Estimates for ideal, clean interfaces

HfS2 (0001)/YI3 (0001) interface by ML-r²SCAN+rVV10 → work of separation 0.2 J m⁻²
Pt3Ge2 (100)/PtIn2 (111) interface by ML-r²SCAN+rVV10 → work of separation 2.3 J m⁻²